ML estimates:

LiSiGdO$_{4}$ (I$\bar{4}$); ML-HSE06 (remark: without LO-TO splitting); top zone-centre optical mode: 930 cm⁻¹
Co$_{6}$Fe$_{6}$Si$_{5}$Te$_{3}$ (P$\bar{6}$); ML-r2SCAN (remark: without LO-TO splitting); top zone-centre optical mode: 437 cm⁻¹
Ca2SrN2 (P21/c); ML-r2SCAN (remark: without LO-TO splitting); top zone-centre optical mode: 483 cm⁻¹
YCdAsSe (I-4); ML-r²SCAN+rVV10 (remark: without LO-TO splitting); top zone-centre optical mode: 213 cm⁻¹
K$_{2}$SeS$_{4}$ (C2/c); ML-r²SCAN+rVV10 (remark: without LO-TO splitting); top zone-centre optical mode: 460 cm⁻¹
Al$_{4}$PtGe$_{5}$ (Pmma); ML-r2SCAN (remark: without LO-TO splitting); top zone-centre optical mode: 352 cm⁻¹
Li2Ti3O7 (P21/m); ML-r2SCAN (remark: without LO-TO splitting); top zone-centre optical mode: 894 cm⁻¹
Ga$_{4}$GeSb$_{2}$Te (I$\bar{4}$2m); ML-r2SCAN (remark: without LO-TO splitting); top zone-centre optical mode: 268 cm⁻¹